About these data: all values are estimated by a machine-learned model of the named method and are neither calculated nor measured. Some random noise has been added.

For NiAl(110) on ZrC(001) with boron impurities at 6.0e14 cm⁻² between them (remark: this method has passed no lab check, and failed one on pairs that react), ML-r2SCAN+rVV10 gives the impurity-modified work of separation as 3.67 J/m².
The ML-HSE result for the complex binding energy (neutral defects, positive = bound) of N on Si's site next to interstitial vanadium in zinc-blende SiGe (F-43m, an ordered alloy) is 2.91 eV.
As for the AgMg(110)/Mg-terminated MgB2(0001) interface with a sheet density of 1.2e15 chlorine atoms per cm² (remark: this method has passed no lab check, and failed one on pairs that react), the work of separation after relaxation with ML-r2SCAN+rVV10 comes out at 0.8 J/m².
For the pair binding energy (> 0 is attractive) for neutral pair from neutral constituents for a Si substitutional on O next to a Sc interstitial in wurtzite beryllium oxide (P6_3mc), the ML-HSE value is 3.4 eV.
Within the ML-HSE approximation, the binding energy (positive if they attract) (between neutral defects) for O on Si's site next to Sc on Si's site in diamond cubic Si (Fd-3m) takes the value 3.15 eV.
In ML-HSE, the Eb (neutral defects, energy released on pairing) associated with P on Ge's site next to Sr on Ge's site in zinc-blende SiGe (F-43m, an ordered alloy) is about 1.4 eV.
Using ML-r²SCAN, we find that the segregation energy for substitutional magnesium at the interface between WSi2 and Ge(100) (remark: an idealized interface) is -1.9 eV.
Question: For the titanium interstitial at an interface site in the amorphous Ta0.8B0.2O2.3/Si3Ge(001) stack (remark: an idealized interface; a learned potential made the glass), what is the bulk-to-interface transfer energy (dopant energy at the best interface site minus that in the semiconductor) in ML-r²SCAN? Answer: -1.68 eV.
Q: What is the ML-r²SCAN solute segregation energy (energy with the dopant at its preferred interface site less that with it in the semiconductor) for an interstitial sulfur atom at an interface site in the YRh2 (relaxed from COD 1537870)/Si(100) stack (remark: an idealized interface)? A: about -1.8 eV.
With ML-HSE, the Eb (energy released on pairing) for neutral defects for a C atom occupying a Sb lattice site paired with an O atom occupying a Sb lattice site (CSb–OSb) in GaSb-I is 1.18 eV.
Evaluating the binding energy of the complex for neutral defects (positive = bound) for a complex of substitutional Sc on the Hf site and substitutional Sr on the Si site in zircon-type HfSiO4 with ML-HSE gives 1.3 eV.
[ML-r²SCAN] The dopant segregation energy for an extra niobium atom between lattice sites at the buried interface of amorphous Al2Hf2O7-covered Si(100) (remark: an idealized interface; a learned potential made the glass) is 0.79 eV.
